Estimated by a model fitted to DFT

Task: estimate the estimated r2SCAN+rVV10 result for Bi2Te2S(0001) with a Ni2Si(001) overlayer (remark: this method failed a lab check: work of separation).
Answer: work of separation 0.98 J/m2

Task: estimate the estimated r2SCAN+rVV10 result for SrSe(100) with a V2AlC(10-10) overlayer (remark: this method failed a lab check: work of separation).
Answer: work of separation 0.39 J/m2

Task: estimate the estimated r2SCAN+rVV10 result for the interface between Ca(111) and N-ended Ta2N(0001) (remark: this method has passed no lab check, and failed one on pairs that react).
Answer: work of separation 2.62 J/m2

Q: What does estimated r2SCAN+rVV10 give for tetragonal MoO2(100) with a ScNi2(110) overlayer?
A: The work of separation is 2.76 J/m2.